## ScAgN5 (P4/mmm), (112) surface
ML-DFT (r2SCAN) results
work function Φ: 4.01 eV

## P42/nmc ZrO2(101) on I-42d AgGaSe2(110)
ML-r2SCAN+rVV10 with HSE06 band edges results
VBO (ZrO₂ relative to AgGaSe₂): -2.85 eV

## hafnium metal (P6₃/mmc, #194), isolated Si impurity
ML-DFT (r2SCAN) results
dissolution energy from the elemental solute: -0.59 eV

## Hf3GeP2 (Immm)
ML-DFT (r2SCAN) results
bulk modulus K: 144 GPa